Estimates for ideal, clean interfaces

## Im-3m Li(100)/F-43m VFeSb(110) junction
surrogate r2SCAN+rVV10 results
remark: this method failed a lab check: work of separation
W_sep: 1.93 J m⁻²

## Cmcm Zr3AlN(021)/P6/mmm HfB2(10-11) junction
surrogate r2SCAN+rVV10 results
W_sep: 4.03 J m⁻²

## I4/mmm NbGa3(101) on Fd-3m C(111)
surrogate r2SCAN+rVV10 results
remark: this method failed a lab check: work of separation
W_sep: 4.33 J m⁻²

## I4/mmm In(110)/P6_3/mmc LiO(10-12) junction
surrogate r2SCAN+rVV10 results
remark: this method failed a lab check: work of separation
W_sep: 1.03 J m⁻²